formula	symmetry	method	dimensionless Fröhlich coupling strength for electrons
Cd4Ti3O10	Pbca, no. 61	ML-DFT (r2SCAN)	2.1